Formula  Theory  Remark  eWF [eV]
NiW on amorphous Al2O3, with 7 O/nm² at the interface  ML-r²SCAN  a learned potential made the glass; this method failed a lab check  5.1
largely disordered ScTa on amorphous Al2O3  ML-r²SCAN  a learned potential made the glass; this method failed a lab check  3.5
TaSi on amorphous ZrO2 with 2 O/nm² between them  ML-r²SCAN  a learned potential made the glass; this method failed a lab check  4.2
crystalline Nb3Pt on amorphous HfSiO4  ML-r²SCAN  a learned potential made the glass; this method failed a lab check  4.2
TaNb on amorphous HfO2  ML-r²SCAN  a learned potential made the glass; this method failed a lab check  3.7
crystalline Ir3W on amorphous Al2O3, with 4.5 O/nm² at the interface  ML-r²SCAN  a learned potential made the glass; this method failed a lab check  5.6
Be3Cd on amorphous HfO2  ML-r²SCAN  a learned potential made the glass; this method failed a lab check  3.4
In3Os on amorphous HfO2  ML-r²SCAN  a learned potential made the glass; this method failed a lab check  3.9
CaCo on amorphous ZrO2  ML-r²SCAN  a learned potential made the glass; this method failed a lab check  3.5
crystalline Rh3HfN4 on amorphous ZrO2, with 2 O/nm² at the interface  ML-r²SCAN  a learned potential made the glass; this method failed a lab check  4.4
crystalline Os3Tc on amorphous Al2O3 with 2 O/nm² between them  ML-r²SCAN  a learned potential made the glass; this method failed a lab check  5.0
crystalline YC on amorphous HfSiO4  ML-r²SCAN  a learned potential made the glass; this method failed a lab check  3.8
Sc3Lu on amorphous SiO2  ML-r²SCAN  a learned potential made the glass; this method failed a lab check  3.3
Sr3Hf on amorphous SiO2  ML-r²SCAN  a learned potential made the glass; this method failed a lab check  2.9
PbBe3 on amorphous Al2O3  ML-r²SCAN  a learned potential made the glass; this method failed a lab check  3.8
ZrSi on amorphous HfSiO4, with 4.5 O/nm² at the interface  ML-r²SCAN  a learned potential made the glass; this method failed a lab check  4.1
Ba3Hf on amorphous HfO2 with 2 O/nm² between them  ML-r²SCAN  a learned potential made the glass; this method failed a lab check  3.2
crystalline Pd3LaN4 on amorphous ZrO2, with 7 O/nm² at the interface  ML-r²SCAN  a learned potential made the glass; this method failed a lab check  4.8
AlSb on amorphous Al2O3  ML-r²SCAN  a learned potential made the glass; this method failed a lab check  3.7
Ir3Ru on amorphous HfO2, with 7 O/nm² at the interface  ML-r²SCAN  a learned potential made the glass; this method failed a lab check  5.9
Au3Ag on amorphous ZrO2  ML-r²SCAN  a learned potential made the glass; this method failed a lab check  4.5
CaHf on amorphous Al2O3  ML-r²SCAN  a learned potential made the glass; this method failed a lab check  3.3
MoCo on amorphous ZrO2  ML-r²SCAN  a learned potential made the glass; this method failed a lab check  4.2
largely disordered LaNi on amorphous SiO2  ML-r²SCAN  a learned potential made the glass; this method failed a lab check  3.0
FeMg on amorphous SiO2  ML-r²SCAN  a learned potential made the glass; this method failed a lab check  3.3
Cd3Al on amorphous ZrO2  ML-r²SCAN  a learned potential made the glass; this method failed a lab check  3.7
La3Mn on amorphous HfSiO4  ML-r²SCAN  a learned potential made the glass; this method failed a lab check  3.7
crystalline Ir3Hf on amorphous HfSiO4  ML-r²SCAN  a learned potential made the glass; this method failed a lab check  4.7
largely disordered AuPt on amorphous Al2O3, with 2 O/nm² at the interface  ML-r²SCAN  a learned potential made the glass; this method failed a lab check  6.0
PdTa on amorphous ZrO2  ML-r²SCAN  a learned potential made the glass; this method failed a lab check  4.1
crystalline Ni3Ir on amorphous Al2O3, with 2 O/nm² at the interface  ML-r²SCAN  a learned potential made the glass; this method failed a lab check  5.3
IrAl on amorphous HfO2  ML-r²SCAN  a learned potential made the glass; this method failed a lab check  4.0